Machine-learning estimates for known or invented materials.

formula; space group; functional; result
Ta5VC3; P31m, #157; ML-r2SCAN; plasma frequency ωp 2.90 eV
Mg3In2Au; P4/mmm, #123; ML-r2SCAN; plasma frequency ωp 8.62 eV
Pt2Ir2Ge3; C2/m, #12; ML-r2SCAN; plasma frequency ωp 4.51 eV
La2Pd4SnSb3; P-4m2; ML-r2SCAN; plasma frequency ωp 3.89 eV
HfNi3Ge2; C2/m, #12; ML-r2SCAN; plasma frequency ωp 2.65 eV
Ba2Ir8Sb; Amm2, #38; ML-r2SCAN; plasma frequency ωp 2.62 eV
CoNi4; R-3m, #166; ML-r2SCAN, from the Fermi surface; average Drude plasma frequency 7.01 eV
Sc6Rh5Ge; Cmmm, #65; ML-r2SCAN; plasma frequency ωp 3.65 eV